Predictions of a model fitted to DFT (not calculations):

Formula & Space group & Functional & Debye temperature [K] \\
\hline
orthorhombic RhTe2Yb3 & No. 71 & ML-r2SCAN+rVV10 & 206 \\
monoclinic In5Ir2Mg4 & No. 10 & ML-DFT (r2SCAN) & 216 \\